Estimates, from a fitted model

Columns: ML-estimated atomic volume [Å³]; ML-estimated melting point [K]; ML-estimated Young's modulus [GPa]
Dy2Be2SiO7 is 10.6 2019 228
MnAsHO3 is 12.7 928 64
H12Se2TeBr4O4 is 15.1 445 17.1
LaRu4P1.8As10.2 is 17.8 1528 195
Al4Er2FeSi2 is 17.6 1499 150
K6Ga24CuS26Cl is 23 1120 46.3
YPt2Hg is 19.0 1683 113
PH3PbSe2O3 is 15.0 696 35.8
Ru5Si3 is 13.1 2024 281
RbGeNbS5 is 25 1102 39.0
SrLaPd is 32 1092 36.6
Gd2Zn3Cu9Sb7 is 19.0 1135 90
La2Si4Ge3P6O32 is 12.7 1338 125
CoCa2F7 is 13.2 1226 80
Co3H8Li2O16Se8 is 12.3 675 45.3
Cs2MnH2C4N4O is 18.1 676 22.8
CdS0.92Te0.08 is 26 1557 47.1
Mn0.2Ga1.8MoSe2O10 is 13.2 991 73
Ba3Na2Si3O10 is 14.9 1575 89
Ba2Ge2O8Te is 17.0 1462 71
Na0.9405Cs0.0095Ni2S2 is 16.4 1190 66
Zn2VHO5 is 11.3 1119 90
Sc12Cr3Si4 (I-43d, cubic) is 19.7 1729 134
AlBCd2HgSe6 is 25 1076 46.3